Neural-network predictions for possibly hypothetical materials

formula	space group	functional	result
TaPt3	Pm-3m	ML-r2SCAN meta-GGA	plasma frequency ωp 4.33 eV
W2MnCoB2	Pm-3	ML-r2SCAN meta-GGA	plasma frequency ωp 2.18 eV
BaMg3Ge2	C2/m	ML-r2SCAN meta-GGA	plasma frequency ωp 2.13 eV
ScTi3Co2	Pmc21	ML-r2SCAN meta-GGA	plasma frequency ωp 2.19 eV
Ca8Ru2Pt5	I4/mmm	ML-r2SCAN meta-GGA	plasma frequency ωp 2.66 eV
La5Zn2Ag5	C2/m	ML-r2SCAN meta-GGA	plasma frequency ωp 2.66 eV
VNbB2	Amm2	ML-r2SCAN meta-GGA	plasma frequency ωp 4.18 eV
TbPdZn	P-62m	ML-r2SCAN meta-GGA	plasma frequency ωp 3.77 eV
CaHf5N6	C2/m	ML-r2SCAN meta-GGA	intraband plasma energy at the r2SCAN level 6.06 eV
BaV2P2	I4/mmm	ML-r2SCAN meta-GGA	plasma frequency ωp 2.63 eV
HfTiNi2B2Ir2	Cmmm	ML-r2SCAN meta-GGA	plasma frequency ωp 3.08 eV
VCoRhSn	F-43m	ML-r2SCAN meta-GGA	plasma frequency ωp 1.97 eV
NbFeRuPt	Pmmm	ML-r2SCAN meta-GGA	plasma frequency ωp 4.80 eV
ZnCoTe2PdO3	Pnma	ML-r²SCAN+rVV10	plasma frequency ωp 2.16 eV
KZn2F8	C2/m	ML-r2SCAN meta-GGA	plasma frequency ωp 1.60 eV
Pb3TiO4	P42/mbc	ML-r²SCAN+U	plasma frequency ωp 2.96 eV
NiInHfS3	P-1	ML-r2SCAN meta-GGA	plasma frequency ωp 1.25 eV
Sc8C3As2	C2/m	ML-r2SCAN meta-GGA	plasma frequency ωp 1.70 eV
Sr2Au3In2	Cmcm	ML-r2SCAN meta-GGA	plasma frequency ωp 3.55 eV
AgNi5Se8	P3112	ML-r2SCAN meta-GGA	plasma frequency ωp 2.36 eV
Ca3Pd4Bi2	C2/m	ML-r2SCAN meta-GGA	plasma frequency ωp 3.21 eV
CaZr3Zn2Cr6Ge9	P63mc	ML-r2SCAN meta-GGA	plasma frequency ωp 1.39 eV
La3YCu2	Pmc21	ML-r2SCAN meta-GGA	plasma frequency ωp 2.23 eV
MgTi5InBi2Rh	P-6m2	ML-r²SCAN+rVV10	plasma frequency ωp 1.84 eV
Pt9CuAl2	P4/mmm	ML-r2SCAN meta-GGA	plasma frequency ωp 4.87 eV
BaZn3Ga2	C2/m	ML-r2SCAN meta-GGA	plasma frequency ωp 4.00 eV
SbRu6O8	Fm-3m	ML-r2SCAN meta-GGA	plasma frequency ωp 2.02 eV
Rh3PtGa2	P2/m	ML-r2SCAN meta-GGA	plasma frequency ωp 4.49 eV
Sc4W2Sn3Te3	C2/c	ML-r2SCAN meta-GGA	plasma frequency ωp 1.53 eV
MnPd5Pt6	Cmmm	ML-r2SCAN meta-GGA	plasma frequency ωp 5.19 eV
LiRhAl2	Fm-3m	ML-r2SCAN meta-GGA	plasma frequency ωp 7.47 eV
Zr12As13	P2/m	ML-r2SCAN meta-GGA	intraband plasma energy at the r2SCAN level 3.50 eV